{"compound": "Ag2HgGeS4", "space_group": "Pmn21", "system": "(110) surface, from the bulk band edges", "method": "ML-HSE06 hybrid DFT", "IP [eV]": 5.97}
{"compound": "Be contact to 4H-SiC(0001)", "method": "ML-r2SCAN meta-GGA", "areal energy density of the interface [J/m^2]": 2.07}
{"compound": "Sc₃V₇C₈", "space_group": "R3̄m", "method": "ML-r2SCAN meta-GGA", "unscreened plasma frequency ω_p from the r²SCAN functional [eV]": 2.47}
{"compound": "ordered K₁.₅Li₀.₅CdCl₄", "space_group": "P3̄m1", "method": "ML-r2SCAN+rVV10", "valence-band hole effective mass [m_0]": 4.0}
{"compound": "Ba₂Ga₃Cu₂Ag₄Ge₃", "space_group": "P1", "method": "ML-r2SCAN meta-GGA", "plasma energy [eV]": 3.73}
{"compound": "In₃Se₂S", "space_group": "C2/m", "system": "(201̄) facet", "method": "ML-r2SCAN+rVV10", "IP [eV]": 5.53}
{"compound": "Nd14O20Se", "space_group": "P-3", "method": "ML-r2SCAN+U", "shear modulus [GPa]": 48.5}
{"compound": "CeCdSnMoAs", "space_group": "Fmmm", "method": "ML-r2SCAN+rVV10", "enthalpy of formation [eV per atom]": -0.46}
{"compound": "NaBa₃BiC₆", "space_group": "R3̄c", "method": "ML-r2SCAN meta-GGA", "low-frequency dielectric constant": 16.0}
{"compound": "ZrO₂(001) (P4₂/nmc) with a SrZn₂As₂(101̄1) (P3̄m1) overlayer", "method": "ML-r2SCAN+rVV10 with HSE06 band edges", "valence band offset of SrZn₂As₂ with respect to ZrO₂ [eV]": 4.84}
{"compound": "MgBeSiC₂", "space_group": "P3m1", "method": "ML-HSE06 hybrid DFT", "predicted VBM–CBM gap [eV]": 2.25}
{"compound": "In₀.₁₂₅Al₀.₁₈₇₅Ga₀.₆₈₇₅Sb/MgS₀.₅Se₀.₂₅Te₀.₂₅ heterojunction, strained to CdSe (001)", "method": "ML-HSE06 + spin-orbit coupling", "remark": "this method failed a lab check", "conduction band offset of MgS₀.₅Se₀.₂₅Te₀.₂₅ with respect to In₀.₁₂₅Al₀.₁₈₇₅Ga₀.₆₈₇₅Sb [eV]": 0.25}